Learned estimates of DFT results (not calculations)

According to ML-r²SCAN+rVV10, melt-quenched amorphous Y23.9Zr7.1Si6.3O62.7 (remark: a learned potential made the glass) has a formation energy of -3.68 eV/atom.
According to ML-r²SCAN+rVV10, melt-quenched amorphous La19.1Ge12.9Ti7O45.7N15.2 (remark: a learned potential made the glass) has a formation energy of -2.63 eV/atom.
According to ML-r2SCAN meta-GGA, Ba2GeF8 (C2/m, #12) has a hole mass of 7.2 m_e.
According to ML-r²SCAN+rVV10 with HSE06 band edges, MoS2 monolayer contacted by VS2 (remark: this method failed a lab check) has an electron barrier of 1.34 eV.
According to ML-RPBE, a (100)-oriented surface of V6MnGa (Pm-3, #200) has an adsorption energy of H by RPBE of -0.82 eV.
At the ML-r2SCAN meta-GGA level, a (112)-oriented surface of TbAlS3 (Fddd, #70) (remark: 4f levels left out) shows an ionization potential of 6.22 eV.
According to ML-r²SCAN with HSE06 band edges, Nb_Ti in Ba10Li2Ti5N14 (P21, #4) (in the growth limit that most favours this defect) (remark: further charges may be stable) has a formation energy with Fermi level in mid gap of -0.18 eV.
According to ML-r2SCAN meta-GGA, a largely disordered LuZr gate on SiO2 (remark: a learned potential made the glass) has a unrelaxed work of separation of 3.89 J/m².
At the ML model of a dielectric-dependent hybrid + spin-orbit coupling level, the interface of KSb0.75Ta0.25O3 with BiLuO3, pseudomorphic on KNbO3(001) (remark: this method failed a lab check) shows an electron barrier from the first layer into the second of 2.34 eV.
At the ML-r2SCAN meta-GGA level, V5Si3 (C2/m) shows a resistivity at 300 K of 89 μΩ cm.
At the ML-HSE06+D3 level, Al2SeS2 (P-3m1, #164) shows a formation energy of -1.04 eV per atom.
At the ML-r2SCAN meta-GGA level, a (001)-oriented surface of C8H12N2O3 (P21, #4) shows a surface energy of 0.09 J/m².
At the ML-r²SCAN with HSE06 band edges level, H_i in Ho2CrOsO7 (P41212, #92) (remark: further charges may be stable; 4f levels left out) shows a transition level above valence band (+1/0) of 1.68 eV.
According to ML-r²SCAN+rVV10, melt-quenched amorphous silicon-antimony-selenium (41 at.% Si, 10 at.% Sb and 49 at.% Se) (remark: a learned potential made the glass) has a Young's modulus of 26.8 GPa.
At the ML-r2SCAN meta-GGA level, the Pd_Bi + Bi_Pd antisite pair in Pd4Bi3 (I4/mmm, #139) (charge: 0) shows an energy to exchange two nearby atoms of 1.81 eV.
At the ML-r²SCAN+rVV10 with HSE06 band edges level, SnSe2 monolayer contacted by Td-WTe2 (remark: this method failed a lab check) shows an electron barrier of 0.21 eV.
At the ML-r2SCAN meta-GGA level, a (001)-oriented surface of TmHg (P4/n, #85) shows a work function of 3.64 eV.
According to ML-r²SCAN+rVV10, monolayer MoSi2N4 on Nb(110) has a unrelaxed work of separation of 0.49 J/m².
According to ML-HSE06 + spin-orbit coupling, the interface of Zn0.625Mg0.375S0.9375Te0.0625 with Zn0.5625Hg0.4375S, pseudomorphic on AlP(001) (remark: this method failed a lab check) has an electron barrier from the first layer into the second of -1.17 eV.
According to ML-r²SCAN+rVV10 with HSE06 band edges, I4/mmm KAgO(110) on P63/mmc MoTe2(0001) has a valence offset (film less substrate) of 0.07 eV.
At the ML-r²SCAN+rVV10 level, SnS monolayer contacted by Pb (110) shows a unrelaxed work of separation of 0.48 J/m².
According to ML-r²SCAN with hybrid band edges, amorphous Y0.9Dy0.1O1.5 on 4H-SiC (remark: a learned potential made the glass; this method failed a lab check; 4f levels left out) has an electron barrier of -0.18 eV.
At the ML-r2SCAN meta-GGA level, Sr6Ni3AgRh2 (Cmcm, #63) shows a bulk modulus of 38.4 GPa.
According to ML-r2SCAN meta-GGA, ThNbPd2 (P4/mmm, #123) has a plasma frequency of 5.26 eV.
At the ML-DFT (PBEsol) level, a (110)-oriented surface of Ru3Ta (Pm-3n, #223) shows a work function of 4.52 eV.
At the ML-HSE06 hybrid DFT level, Ag2OsCl6 (R3, #146) shows an estimated band gap of 1.37 eV.
At the ML-r2SCAN meta-GGA level, amorphous SiO2/HfO2 with a mixed-oxide dipole layer (75% Ce, 25% Ga) (remark: a learned potential made the glass; this method failed a lab check; the HfO2 is largely crystalline) shows a threshold shift of -0.407 V.
According to ML-r2SCAN meta-GGA, TbNiRhGe2 (P4/nmm) has a formation energy of -0.86 eV per atom.
At the ML-r²SCAN with HSE06 band edges level, V_Ge in ordered GeSe0.75S0.25 (R3m, #160) (remark: further charges may be stable) shows a transition level above valence band (0/-1) of 0.00 eV.
At the ML-r2SCAN meta-GGA level, CaPaTl3SnO10 (P3m1, #156) (at T = 300 K) shows an isotopically pure lattice thermal conductivity of 3.5 W/(m K).
According to ML-r2SCAN meta-GGA, a neutral N vacancy in Sc2CdN (P63/mmc) (N-rich) has a formation energy of 5.04 eV.
According to ML-r²SCAN+rVV10 with HSE06 band edges, the Fm-3m AcH2 (110)/P-3m1 MgI2 (0001) interface, lattice match 2 (remark: this method failed a lab check) has an electron barrier of -0.03 eV.